Estimated by a model fitted to DFT

Crystal; Functional; Remark; Work of separation W_sep [J m⁻²]
orthorhombic BaCO₃(001)/orthorhombic OsAs₂(010); ML-predicted r2SCAN+rVV10; -; 0.34
cubic Y₂Ti₂O₇(100)/rhombohedral B(011̄2); ML-predicted r2SCAN+rVV10; -; 1.86
cubic ThN(100)/aragonite-type NdBO₃(100); ML-predicted r2SCAN+rVV10; this method failed a lab check: work of separation; 1.68
C2/m Ni3Sn4(001) on P-3m1 SrZn2As2(0001); ML-predicted r2SCAN+rVV10; this method failed a lab check: work of separation; 1.11
tetragonal ZnCN₂(110)/rhombohedral RbErO₂(101̄4); ML-predicted r2SCAN+rVV10; -; 0.77
bcc Ta(111)/cubic SrF₂(110); ML-predicted r2SCAN+rVV10; this method failed a lab check: work of separation; 1.11
hexagonal MoC(101̄0)/orthorhombic LaYO₃(001); ML-predicted r2SCAN+rVV10; this method failed a lab check: work of separation; 1.74
B2 PrMg(100)/orthorhombic Y₃Ge₅(001); ML-predicted r2SCAN+rVV10; -; 2.18
CsCl-type NdCd(111)/hexagonal Hf(0001); ML-predicted r2SCAN+rVV10; -; 2.67
Pm-3m LaB6(111) on P63/mmc Be(0001); ML-predicted r2SCAN+rVV10; -; 2.25
cubic Mg₃NF₃(100)/trigonal PtS₂(0001); ML-predicted r2SCAN+rVV10; -; 0.55
trigonal CaCd₂P₂(0001)/rhombohedral Sb₂TeSe₂(0001); ML-predicted r2SCAN+rVV10; -; 0.56